Crystal  Space group  Case  Method  Energy to exchange two nearby atoms [eV]
La3Fe2Al3  C2/m  La/Fe site exchange, charge: 0  ML-r2SCAN  2.21
MnAl2O(SeO3)3  Pmna  Mn and Al on each other's sites, charge: 0  ML-r2SCAN  0.88
BeWN2  Cm  W and Be on each other's sites, charge: 0  ML-r2SCAN  4.92
SrLaPa2BiO9  P21/c  Bi/Sr site exchange, charge: 0  ML-r2SCAN  0.32
Ni2ZnSnS4  I-42m  Ni and Zn on each other's sites, charge: 0  ML-r2SCAN  0.16
enargite-type Cu3PS4  -  P/Cu site exchange, charge: 0  ML-r2SCAN  3.04
Eu3Be2As4  C2/m  As and Be on each other's sites, charge: 0  ML-r2SCAN+rVV10  3.27
Ca3Rh4P4  Immm  P/Rh site exchange, charge: 0  ML-r2SCAN  1.83
AgCuGa2Se4  P-6m2  Ag/Cu site exchange, charge: 0  ML-r2SCAN  -0.11
ordered Ba2Ag11AuSe1.5S7.5  Pmn21  Ba/Ag site exchange, charge: 0  ML-r2SCAN  1.17
NiMo3  Fm-3m  Mo/Ni site exchange, charge: 0  ML-r2SCAN  0.83
Na6UO6  R-3m  Na/U site exchange, charge: 0  ML-r2SCAN  4.60
Tb4N2S3  C2/m  N and S on each other's sites, charge: 0  ML-r2SCAN  1.93
Ca2Pd2Al3  C2/m  Al/Pd site exchange, charge: 0  ML-r2SCAN  0.96
C8H16N2O4  P21/c  C/N site exchange, charge: 0  ML-r2SCAN  1.05
Zn4Sb2O9  P21  Sb/Zn site exchange, charge: 0  ML-r2SCAN  1.18
BaCuS2  P4/nmm  Ba/Cu site exchange, charge: 0  ML-r2SCAN  3.13
MoSi2-type TaNi2  -  Ta/Ni site exchange, charge: 0  ML-r2SCAN  2.74
SiPd3  I4/mmm  Pd and Si on each other's sites, charge: 0  ML-r2SCAN  1.69
IrTiO4  C2/c  Ti/Ir site exchange, charge: 0  ML-r2SCAN  0.33
Cr2GeN  R-3m  Cr/Ge site exchange, charge: 0  ML-r2SCAN  2.78
KUFe3  Pm-3m  K/U site exchange, charge: 0  ML-r2SCAN+U  1.63
CeNi4Cd  F-43m  Ce/Ni site exchange, charge: 0  ML-r2SCAN  2.56
Ba5Al5Ga  P-6m2  Al and Ga on each other's sites, charge: 0  ML-r2SCAN  0.39